| Formula | Theory | Remark | Young's modulus E [GPa] |
|---|---|---|---|
| Ti16.4P9.8Lu4.9Y1.6O67.2 glass | ML-r²SCAN+rVV10 | a learned potential made the glass | 88 |
| cobalt-iron-zirconium-hydrogen glass (62 at.% Co, 15 at.% Fe, 6 at.% Zr and 17 at.% H) | ML-r2SCAN | a learned potential made the glass; the modulus is about 15% above a fully relaxed glass's | 142 |
| amorphous Ge13As10Ni77 | ML-r²SCAN+rVV10 | a learned potential made the glass | 107 |
| Te20.3Zr13O66.7 glass | ML-r²SCAN+rVV10 | a learned potential made the glass | 59 |
| glassy cobalt-hafnium-phosphorus (59 at.% Co, 15 at.% Hf and 26 at.% P) | ML-r2SCAN | a learned potential made the glass; the modulus is about 15% above a fully relaxed glass's | 172 |
| amorphous Ta50W42Ge8 oxide | ML-r²SCAN+rVV10 | a learned potential made the glass | 57 |
| amorphous Al74Ta20Ti6 oxide | ML-r²SCAN+rVV10 | a learned potential made the glass | 143 |
| Ga45.3O28.5N26.3 glass | ML-r²SCAN+rVV10 | a learned potential made the glass | 133 |
| amorphous Zn40Si27W17Ge16 oxide | ML-r²SCAN+rVV10 | a learned potential made the glass | 60 |
| glassy cobalt-tantalum-boron (78 at.% Co, 17 at.% Ta and 5 at.% B) | ML-r2SCAN | a learned potential made the glass; the modulus is about 15% above a fully relaxed glass's | 168 |
| tin-silicon-tellurium glass (19 at.% Sn, 39 at.% Si and 42 at.% Te) | ML-r²SCAN+rVV10 | a learned potential made the glass | 32.0 |
| glassy iron-zirconium-boron (47 at.% Fe, 14 at.% Zr and 39 at.% B) | ML-r2SCAN | a learned potential made the glass; the modulus is about 15% above a fully relaxed glass's | 192 |
| Si16.7In9.1Ti9.1O65.2 glass | ML-r²SCAN+rVV10 | a learned potential made the glass | 81 |
| aluminum-nitrogen-hydrogen glass (57 at.% Al, 31 at.% N and 12 at.% H, 2.915 g/cm3) | ML-r²SCAN+rVV10 | a learned potential made the glass | 261 |
| molybdenum-cobalt-boron glass (43 at.% Mo, 8 at.% Co and 49 at.% B) | ML-r2SCAN | a learned potential made the glass; the modulus is about 15% above a fully relaxed glass's | 273 |
| In26.8Zn9.2Ga5.9O58.2 glass | ML-r²SCAN+rVV10 | a learned potential made the glass | 106 |